Estimates, from a fitted model

# ML-estimated forbidden gap [eV]; ML-estimated highest phonon frequency [cm⁻¹]
Cs2SnI2.96Cl3.04 is 1.98 260
Cu1 Ho1 O1 Se1 is 2.51 490
La2 O12 Rb1 Ta1 W3 is 1.39 870
Cs1 Ho1 O8 Te3 is 3.47 780
Tl4In3Te14 is 0.64 180
NiZnRe3O8 is 1.37 780
AlHg2SbBr4 is 2.33 350
C5H2Li0.98N0.02O4 is 2.79 3100
Cs1 In1 O6 Sn2 is 3.26 760
Cu3 Nd1 Se3 is 1.09 220
Ge3 Mg1 Rb2 S8 is 3.07 470
La1 S4 Si1 Tl1 is 3.06 540
Al6 Cs2 Ge3 Te14 (space group P-3m1, #164) is 1.46 380
B4 Br1 F2 H4 Na1 S3 (space group P21/c, #14) is 4.42 2800
NiV2S5.3Se0.7 is 0.22 440
Ca2 O6 Ta1 Y1 is 4.67 780
Cl2 N2 O5 Pr4 Y2 is 2.94 630
O0.7Te0.3 is 3.09 810
SrCdGeSe0.8S3.2 is 2.99 410
Dy3Al2ZnH17 is 3.28 1700
InRb4Se8 is 1.82 260
B1 O5 Pt2 Yb1 is 1.79 1100
AgNdSe2 is 1.65 180
La0.9Ba0.1As (space group Fm-3m, #225) is 0.47 200
B1 La1 Se3 is 2.12 740
Sr0.9Ba0.1S is 4.10 240
Rb0.1Cs1.9RhTi2O9 (space group P21/c) is 1.80 900
NdH6Ba0.03C4.97O7 is 4.89 3200
Ba1 Mg1 O4 Sr1 is 4.00 680
Dy4In0.95Ga0.05SbS9 (space group Aea2) is 2.13 370
Ag3 K3 P2 is 1.60 320
Li2TePbO6 is 2.90 730